film of ScRh3(100) (Pm-3m) on AlGaN2(100) (Pmc2_1) [wurtzite (11-20)], fit 3
functional: ML-r2SCAN+rVV10 with HSE06 band edges
remark: this method failed a lab check
φ_Bn: 2.11 eV

film of TaMoN(001) (P4/nmm) on Mg4Nb2O9(0001) (P-3c1)
functional: ML-r2SCAN+rVV10 with HSE06 band edges
remark: this method failed a lab check
φ_Bn: 0.62 eV

film of NbP(001) (I4_1md) on Zn2SnO4(100) (Imma) [spinel (110)]
functional: ML-r2SCAN+rVV10 with HSE06 band edges
remark: this method failed a lab check
φ_Bn: -0.07 eV

film of TaN(10-10) (P-6m2) on CdSnAs2(110) (I-42d)
functional: ML-r2SCAN+rVV10 with HSE06 band edges
remark: this method failed a lab check
φ_Bn: -0.30 eV

film of CoSi(111) (P2_13) on KTbS2(10-14) (R-3m)
functional: ML-r2SCAN+rVV10 with HSE06 band edges
remark: this method failed a lab check; 4f levels left out
φ_Bn: 1.10 eV

film of IrO2(110) (P4_2/mnm) on La2O2Te(101) (I4/mmm), fit 2
functional: ML-r2SCAN+rVV10 with HSE06 band edges
remark: this method failed a lab check
φ_Bn: 2.44 eV

P6/mmm SrAg5(11-21) on R-3m RbSmS2(10-11), fit 2
functional: ML-r2SCAN+rVV10 with HSE06 band edges
remark: this method failed a lab check; 4f levels left out
φ_Bn: 0.46 eV

I41/amd Sn(100) on P213 ZrOS(110)
functional: ML-r2SCAN+rVV10 with HSE06 band edges
remark: this method failed a lab check
φ_Bn: 0.99 eV

R-3m PtCoO2(01-12) on Fddd BaAu2P4(001)
functional: ML-r2SCAN+rVV10 with HSE06 band edges
remark: this method failed a lab check
φ_Bn: 0.47 eV

film of Ti5Si3(10-10) (P6_3/mcm) on AlWO4(20-1) (C2/m)
functional: ML-r2SCAN+rVV10 with HSE06 band edges
remark: this method failed a lab check
φ_Bn: 0.28 eV

film of Ag(100) (Fm-3m) on ScPtSb(110) (F-43m), fit 2
functional: ML-r2SCAN+rVV10 with HSE06 band edges
remark: this method failed a lab check
φ_Bn: 0.86 eV

film of Fe(110) (Im-3m) on Y2O3(110) (Ia-3)
functional: ML-r2SCAN+rVV10 with HSE06 band edges
remark: this method failed a lab check
φ_Bn: 1.69 eV

Im-3m Ta(100) on P-1 CaGe2O5(10-1)
functional: ML-r2SCAN+rVV10 with HSE06 band edges
remark: this method failed a lab check
φ_Bn: 0.95 eV

film of WN(0001) (P-6m2) on RbErS2(0001) (R-3m), fit 2
functional: ML-r2SCAN+rVV10 with HSE06 band edges
remark: this method failed a lab check; 4f levels left out
φ_Bn: 2.97 eV

film of TaSi2(0001) (P6_422) on Cu2CdGeTe4(001) (I-42m)
functional: ML-r2SCAN+rVV10 with HSE06 band edges
remark: this method failed a lab check
φ_Bn: 0.18 eV

film of Ni3P(110) (I-4) on YScO3(110) (Pnma)
functional: ML-r2SCAN+rVV10 with HSE06 band edges
remark: this method failed a lab check
φ_Bn: 3.21 eV

P63/mmc ZrNi3(0001) on P-3m1 SrMg2N2(10-11), fit 3
functional: ML-r2SCAN+rVV10 with HSE06 band edges
remark: this method failed a lab check
φ_Bn: 1.44 eV

film of IrO2(100) (P4_2/mnm) on ZrGeTe4(010) (Cmc2_1)
functional: ML-r2SCAN+rVV10 with HSE06 band edges
remark: this method failed a lab check
φ_Bn: 0.53 eV

film of TiTe2(0001) (P-3m1) on Al2O3(0001) (R-3c)
functional: ML-r2SCAN+rVV10 with HSE06 band edges
remark: this method failed a lab check
φ_Bn: 5.58 eV

film of CoPt(100) (P4/mmm) on AgInTe2(110) (I-42d)
functional: ML-r2SCAN+rVV10 with HSE06 band edges
remark: this method failed a lab check
φ_Bn: 0.07 eV

film of Yb(111) (Fm-3m) on As2Te3(100) (C2/m)
functional: ML-r2SCAN+rVV10 with HSE06 band edges
remark: this method failed a lab check
φ_Bn: 0.17 eV

film of Cu(100) (Fm-3m) on InBr(010) (Cmcm)
functional: ML-r2SCAN+rVV10 with HSE06 band edges
remark: this method failed a lab check
φ_Bn: 0.56 eV

film of TaO2(110) (P4_2/mnm) on Bi2O2Se(103) (I4/mmm)
functional: ML-r2SCAN+rVV10 with HSE06 band edges
remark: this method failed a lab check
φ_Bn: -0.66 eV

P63/mmc MnBi(10-10) on Pnma La2TiO5(001)
functional: ML-r2SCAN+rVV10 with HSE06 band edges
remark: this method failed a lab check
φ_Bn: 1.40 eV

film of NbN(100) (Fm-3m) on SrP(10-10) (P-62m)
functional: ML-r2SCAN+rVV10 with HSE06 band edges
remark: this method failed a lab check
φ_Bn: 0.34 eV

film of Mg(0001) (P6_3/mmc) on Ga2Se3(010) (Cc)
functional: ML-r2SCAN+rVV10 with HSE06 band edges
remark: this method failed a lab check
φ_Bn: 0.66 eV

F-43m NiMnSb(111) on Cmce KO(010)
functional: ML-r2SCAN+rVV10 with HSE06 band edges
remark: this method failed a lab check
φ_Bn: 1.95 eV

film of HoAs(100) (Fm-3m) on SrN2O6(111) (Pa-3)
functional: ML-r2SCAN+rVV10 with HSE06 band edges
remark: this method failed a lab check; 4f levels left out
φ_Bn: 0.57 eV

Im-3m Ta(111) on F-43m GaAs(111)B
functional: ML-r2SCAN+rVV10 with HSE06 band edges
remark: this method failed a lab check
φ_Bn: 0.81 eV

Im-3m Fe(110) on R-3m Sb2Te3(0001)
functional: ML-r2SCAN+rVV10 with HSE06 band edges
remark: this method failed a lab check
φ_Bn: -0.22 eV

C2/c Pd5B2(100) on P63/mmc InSe(0001)
functional: ML-r2SCAN+rVV10 with HSE06 band edges
remark: this method failed a lab check
φ_Bn: -0.03 eV

film of NbPd3(001) (I4/mmm) on KTaO3(100) (Pm-3m)
functional: ML-r2SCAN+rVV10 with HSE06 band edges
remark: this method failed a lab check
φ_Bn: -0.21 eV